amorphous Ge0.77Sr0.23O1.354N0.277
functional: an ML model of a learned potential
mass per unit volume: 3.96 g/cm3

amorphous (SiO2)0.766(B2O3)0.143(WO3)0.091
functional: ML-r²SCAN+rVV10
remark: a learned potential made the glass
density (d): 2.54 g/cm3

monolayer HfSe2 on Ti2CCl2
functional: ML-r²SCAN+rVV10 with HSE06 band edges
remark: this method failed a lab check
electron Schottky barrier: 0.25 eV

C30H30O4 [P-1, no. 2]
functional: ML-r²SCAN+rVV10
predicted E_gap: 2.60 eV

Rh2Sn in contact with SiGe(110)
functional: ML-r²SCAN with HSE06 band edges
remark: this method failed a lab check
electron Schottky barrier: 0.77 eV

2L-NbHfSe4
functional: ML-r²SCAN+rVV10
remark: this method failed a lab check
separation energy per unit area: 0.336 J/m2

MgBe(SO4)2 [P21/c]
functional: ML-r2SCAN
average electron effective mass: 0.57 m0

Co2P on Ge(111)
functional: ML-r2SCAN
specific interfacial energy: 1.06 J/m2

amorphous Ti69Cu31 oxide
functional: ML-r²SCAN+rVV10
remark: a learned potential made the glass
density (d): 4.38 g/cm3

ZnTlSbTe [P63mc], (10-10) surface
functional: ML-r²SCAN+rVV10
surface energy σ: 0.38 J/m2

Sc3CoRu2Ga3 [P-62m, no. 189]
functional: ML-r2SCAN
bulk modulus B: 129 GPa

vanadium monotelluride (VTe) [R-3m, no. 166], V–Te antisite pair, charge: 0
functional: ML-r²SCAN+rVV10
site-exchange energy for two neighboring atoms: 6.06 eV

Cd2SnGeP4 [I-4]
functional: ML-TASK
predicted E_gap: 1.60 eV

(102)-oriented CaIn2HfN4 surface [I-42m, no. 121]
functional: ML-r2SCAN
VBM depth below vacuum: 4.05 eV

cubic ZnAl2O4(110)/cubic GaAs(110) heterojunction
functional: ML-r²SCAN+rVV10 with HSE06 band edges
valence band step from GaAs to ZnAl2O4: -3.47 eV

SrSnO3/KNbxSb1−xO3 (x = 0.75) heterojunction, (001) orientation, at the in-plane lattice constant of KNbO3
functional: an ML model of a dielectric-dependent hybrid+SOC
remark: this method failed a lab check
valence band step from KNb0.75Sb0.25O3 to SrSnO3: -0.42 eV